Machine-learning estimates (not simulated directly):

ML-r2SCAN run on Na2S in Fm-3m, (111) surface finished: ionization potential = 4.13 eV
ML-r2SCAN+rVV10 run on silver mercury bromide (Ag₃HgBr₃) in C2/m, (201̄)-oriented surface finished: ionization potential = 6.00 eV
ML-r2SCAN+rVV10 run on BrScSe (101) surface in Pmmn finished: ionization potential = 6.36 eV
ML-r2SCAN+rVV10 run on magnesium mercury barium selenide (Mg₂HgBaSe₄) in I4̄2m, (102)-oriented surface finished: ionization potential = 5.52 eV
ML-r2SCAN run on aluminum bismuth oxide (AlBi₃O₆) in P2₁/c, (110)-oriented surface finished: ionization potential = 5.06 eV
ML-r2SCAN run on CsO₂Sb (010) surface in Cc finished: ionization potential = 3.80 eV
ML-r2SCAN+rVV10 run on silver aluminum oxide (AgAlO₂) in Fmmm, (111)-oriented surface finished: ionization potential = 5.27 eV
ML-r2SCAN run on B₂MnO₄ (100) surface in Ama2 finished: ionization potential = 5.37 eV
ML-r2SCAN+rVV10 run on GaGe2As in Pmn21, (010) surface finished: ionization potential = 4.67 eV
ML-r2SCAN+rVV10 run on Ho2Pb2O7 in Pmmn, (021) surface (remark: 4f levels left out) finished: ionization potential = 6.47 eV
ML-r2SCAN+rVV10 run on MgPSbSn (010) surface in Cc finished: ionization potential = 5.21 eV
ML-r2SCAN+rVV10 run on Li2Si2HgTe4Se3 in Cc, (13-3) surface finished: ionization potential = 5.38 eV
ML-r2SCAN+U+rVV10 run on Ba3SiO5 in P-43m, (100) surface finished: ionization potential = 2.96 eV
ML-r2SCAN+rVV10 run on hafnium titanium nitride (Hf₂TiN₄) in Fd3̄m, (111)-oriented surface finished: ionization potential = 3.65 eV
ML-r2SCAN run on cesium silver arsenide (Cs₅AgAs₂) in R3̄m, (0001)-oriented surface finished: ionization potential = 1.64 eV
ML-r2SCAN run on AsCu₂InS₃ (010) surface in P1̄ finished: ionization potential = 5.11 eV
ML-r2SCAN run on sodium zinc phosphide (NaZnP) in P6₃/mmc, (112̄4)-oriented surface finished: ionization potential = 4.12 eV
ML-r2SCAN run on NSc₃Te₃ (110) surface in Pm3̄ finished: ionization potential = 5.20 eV
ML-r2SCAN run on Cd4TiSb4 in C2, (100) surface finished: ionization potential = 4.77 eV
ML-r2SCAN+rVV10 run on In3Ge6As3Se14 in I41md, (100) surface finished: ionization potential = 5.38 eV
ML-r2SCAN run on Al₂GaN₄Sb (010) surface in Pc finished: ionization potential = 4.98 eV
ML-r2SCAN+rVV10 run on O₄PY (010) surface in C2/c finished: ionization potential = 7.78 eV
ML-r2SCAN run on Cs₃Ga₃S₄Te₂ (010) surface in C2/c finished: ionization potential = 4.48 eV
ML-r2SCAN run on niobium oxide (Nb₂O₅) in Fm3̄m, (100)-oriented surface finished: ionization potential = 7.30 eV
ML-r2SCAN+rVV10 run on SbSe₃Si (0001) surface in R3̄ finished: ionization potential = 5.32 eV
ML-r2SCAN run on actinium bismuth gallium oxide (AcBiGa₂O₆) in Cmc2₁, (110)-oriented surface finished: ionization potential = 5.96 eV
ML-r2SCAN run on HfSn3O8 in P2/c, (100) surface finished: ionization potential = 7.70 eV
ML-r2SCAN+rVV10 run on palladium chromium iodide (PdCrI₂) in P1̄, (001)-oriented surface finished: ionization potential = 5.00 eV
ML-r2SCAN run on FrKF4 in C2/c, (111) surface finished: ionization potential = 6.81 eV
ML-r2SCAN run on Te3RuGe4 in Pnma, (010) surface finished: ionization potential = 4.62 eV
ML-r2SCAN run on Al4GeTe4 in Pa-3, (201) surface finished: ionization potential = 5.36 eV
ML-r2SCAN+rVV10 run on scandium magnesium zinc selenide (Sc₈MgZn₃Se₁₆) in P4̄m2, (001)-oriented surface finished: ionization potential = 5.90 eV